# Machine-learning estimates for possibly hypothetical materials (not simulated directly)

When Al5P3Se3 (space group Pmm2, no. 25) is calculated with ML-HSE, the optical dielectric constant is 6.27.
We ran an ML model of a dielectric-dependent hybrid + spin-orbit coupling on the β-Ga1.25Al0.75O3/β-Al0.5In0.25Ga1.25O3 interface, coherently strained to (010)-oriented β-AlGaO3 (remark: this method failed a lab check) and found that its valence band offset Ev(β-Al0.75Ga1.25O3) − Ev(β-Al0.5In0.25Ga1.25O3) is -0.13 eV.
We ran ML-HSE06 + spin-orbit coupling on In0.25Ga0.75As0.75Sb0.25/MgSe on InP(001) (remark: this method failed a lab check) and found that its valence band offset Ev(In0.25Ga0.75As0.75Sb0.25) − Ev(MgSe) is 2.11 eV.
When Ca(111) on a V-terminated V3Si(001) substrate is calculated with ML-r²SCAN+rVV10 (remark: this method failed a lab check), the separation work is 2.11 J/m².
When Ag2Al2Te3Se (space group C2, no. 5) is calculated with ML-DD-RSH-CAM with spin-orbit coupling, the estimated band-gap energy is 2.30 eV.
When Sr3Li2Ni4W6O29 (space group P312, no. 149) is calculated with ML-r²SCAN, the average electron effective mass is 8.9 m₀.
When Nb2ZnNiTe7 (space group Cm, no. 8) is calculated with ML-r²SCAN+rVV10, the K0 is 32.9 GPa.
We ran ML-r²SCAN+rVV10 with HSE06 band edges on cubic Ag(111)/cubic TlCl(110) (remark: this method failed a lab check) and found that its Schottky barrier height for electrons is 0.25 eV.
When amorphous As56Zn44 oxide is calculated with ML-r²SCAN+rVV10 (remark: a learned potential made the glass), the density ρ is 4.74 g/cc.
We ran ML-HSE on Cs2UO2(NO3)4 (space group P2_1/c, no. 14) and found that its estimated band-gap energy is 4.46 eV.
We ran ML-r²SCAN on Zn0.7Zr0.15La0.12Mg0.03 amorphous alloy (remark: a learned potential made the glass; the modulus is about 15% above a fully relaxed glass's) and found that its elastic modulus (E) is 68 GPa.
When a-Mg0.44Si0.42Al0.09La0.05O1.49 is calculated with an ML model of a learned potential, the density ρ is 2.91 g/cc.
When a SrMgAsF(101) slab (space group P4/nmm, no. 129) is calculated with ML-r²SCAN, the surface energy γ is 0.73 J/m².
We ran ML-r²SCAN on a TiMo2Be9(10-11) slab (space group R-3m, no. 166) and found that its WF is 4.54 eV.
When Ti2Pt2GaSb (space group I-42d, no. 122) is calculated with ML-r²SCAN, the K0 is 154 GPa.
When the As(0001)/ML ZrS2 contact is calculated with ML-r²SCAN+rVV10 with HSE06 band edges (remark: this method failed a lab check), the Schottky barrier height for electrons is 0.26 eV.